Surrogate-model predictions for known or invented materials (not first-principles results):

- amorphous Si88Ti12 oxynitride with 12% N: an ML model of a learned potential mass density (ρ) 2.40 g/cm3
- a-Ta12As43Te33S12: an ML model of a learned potential mass density (ρ) 5.06 g/cm3
- a-Si0.72Mg0.28O1.106N0.409: an ML model of a learned potential mass density (ρ) 2.65 g/cm3
- a-Ge39Si11As4Se15S31: an ML model of a learned potential mass density (ρ) 3.54 g/cm3
- amorphous As25Se10Te65: an ML model of a learned potential mass density (ρ) 5.43 g/cm3
- amorphous 72.6MgO·23.6Al2O3·3.8La2O3: an ML model of a learned potential mass density (ρ) 3.25 g/cm3
- a-Ga16As10Sb41S33: an ML model of a learned potential mass density (ρ) 4.88 g/cm3
- a-Ge0.67Sc0.2La0.13O1.18N0.437: an ML model of a learned potential mass density (ρ) 4.41 g/cm3
- a-Ge7Si15As19Te59: an ML model of a learned potential mass density (ρ) 4.82 g/cm3
- amorphous 24.2La2O3·39.8SiO2·36MgO: an ML model of a learned potential mass density (ρ) 4.48 g/cm3
- a-Al0.4Si0.33Sc0.27O1.071N0.396: an ML model of a learned potential mass density (ρ) 3.08 g/cm3
- amorphous 41.8Al2O3·34SiO2·24.1SrO: an ML model of a learned potential mass density (ρ) 3.01 g/cm3
- amorphous 81SiO2·19La2O3: an ML model of a learned potential mass density (ρ) 3.63 g/cm3
- amorphous 81TeO2·19Ta2O5: an ML model of a learned potential mass density (ρ) 5.26 g/cm3
- a-Ge11As27Sb26Te25Se11: an ML model of a learned potential mass density (ρ) 5.42 g/cm3
- a-Mg0.47Sr0.23Al0.23La0.07O0.649N0.334: an ML model of a learned potential mass density (ρ) 3.70 g/cm3